Surrogate-model predictions (not simulated directly):

ML-r²SCAN+rVV10 predicts that C8H9BrP6O in #2 has an effective mass (holes) of 6.5 m0. ML-r²SCAN and r²SCAN+rVV10 predicts that In7SbSe20 in P1 has a static dielectric constant of 16.7. ML-r²SCAN with hybrid band edges gives the InAs/Ti0.8La0.2O1.9 interface (remark: a learned potential made the glass; this method failed a lab check) an electron barrier height of 2.23 eV. ML-GW (G0W0 from r²SCAN) predicts that As2 Si3 Zn1 in #36 has a predicted E_gap of 1.49 eV. ML-r²SCAN with HSE06 band edges gives the ZnO(10-10)/ZrB12 interface (remark: this method failed a lab check) an electron injection barrier of -0.28 eV. ML-r²SCAN and r²SCAN+rVV10 predicts that Ga7 Te10 in #155 has a static dielectric constant of 12.1. ML-r2SCAN predicts that the GaN(0001)/Rh2Si interface has an interfacial energy of 1.77 J m-2. ML-r2SCAN predicts that Pd1 Pt4 Zr1 in #63 has a Drude plasma frequency of 3.81 eV. ML-r²SCAN with HSE06 band edges gives the 6H-SiC(000-1)/ScIn3 interface (remark: this method failed a lab check) an electron injection barrier of 1.46 eV. ML-r²SCAN+rVV10 gives 53.8La2O3-29.2HfO2-16.9SiO2 glass (mol%) (remark: a learned potential made the glass) an energy of formation ΔE_f of -3.67 eV atom⁻¹. ML-B3LYP predicts that KInTe in Pnma has a ΔH_f of -0.76 eV atom⁻¹. ML-r²SCAN+rVV10 with HSE06 band edges gives P-3m1 ZrS2(0001) on P63/mmc LaSeF(10-10) a VBO (ZrS2 − LaSeF) of -1.12 eV. ML-r2SCAN predicts that Ag3GaGeO5 in C2/c has a predicted E_gap of 0.57 eV. ML-HSE06 predicts that C5H3N3O2 in #14 has a predicted E_gap of 3.13 eV. ML-r²SCAN+rVV10 with HSE06 band edges gives Br on S's site in Ag2PtS3 in C2/m (remark: further charges may be stable) a (+1/0) charge transition level above the VBM of 0.75 eV. ML-r2SCAN gives a neutral platinum vacancy defect (Vac_Pt) in Al2 Ga1 Pt3 in #166 (Pt-rich) a defect formation enthalpy ΔH_f of 1.99 eV.